According to ML-r²SCAN, 4H-SiC(0001) covered by RhPb2 has an interface energy of 1.17 J/m².
According to ML-r²SCAN, Ba2CaPd9 (No. 166) has a bulk modulus of 99 GPa.
According to ML-r²SCAN+rVV10, a single magnesium impurity atom in Bi (No. 12) has a heat of solution from its element of 0.16 eV.
At the ML-r²SCAN level, the (10-10) face of Bi7CdGe8Te20 (No. 156) shows a work function of 4.60 eV.
At the ML-r²SCAN level, InLi2LuS6Sr2 (No. 12) shows a predicted band gap of 2.42 eV.
According to ML-r²SCAN+rVV10, Pnnm NiSb2(101) on Fm-3m ThO2(111) (remark: this method failed a lab check) has a work of separation of 0.50 J/m².
At the ML-r²SCAN+rVV10 level, the (10-12) surface of Ta2Al3Zn (P63/mmc) shows a work function of 4.32 eV.
According to ML-r²SCAN+rVV10, YGaP2 (Amm2) has a predicted band gap of 0.00 eV.